Estimated by a model fitted to DFT

At the ML-estimated HSE06 level, a N_O-Ba_Zr pair in monoclinic O2Zr shows an association energy (positive = bound) for Ba_Zr^0 + N_O^+2 -> (Ba_Zr-N_O)^+2 of 2.72 eV.
At the estimated HSE06 level, a V_Si-Al_Si pair in Si shows an association energy (positive = bound) for Al_Si^-1 + V_Si^0 -> (Al_Si-V_Si)^-1 of 1.2 eV.
According to ML-estimated HSE06, a S_Si-B_Si pair in zinc-blende Si0.5Ge0.5 (an ordered alloy) has an association energy (positive = bound) for B_Si^-1 + S_Si^+1 -> (B_Si-S_Si)^0 of 0.34 eV.
At the estimated HSE06 level, a Co_i-F_O pair in monoclinic HfO2 (P21/c) shows an association energy (positive = bound) for neutral defects of 0.98 eV.
According to estimated HSE06, a Cu_Si-C_Si pair in 4H-CSi (P63mc) has an association energy (positive = bound) for Fermi level at the conduction band minimum of 0.07 eV.
At the surrogate HSE06 level, Ag on Zn's site next to interstitial H in zinc-blende ZnSe (F-43m) shows an association energy (positive = bound) for Ag_Zn^-1 + H_i^-1 -> (Ag_Zn-H_i)^-2 of -0.31 eV.
At the ML-predicted HSE06 level, a N_i-F_O pair in OZn shows an association energy (positive = bound) for Fermi level at the conduction band minimum of 1.16 eV.
At the ML-estimated HSE06 level, Mg on Al's site next to P on O's site in alpha-Al2O3 (R-3c) shows an association energy (positive = bound) for Mg_Al^-1 + P_O^-1 -> (Mg_Al-P_O)^-2 of -0.61 eV.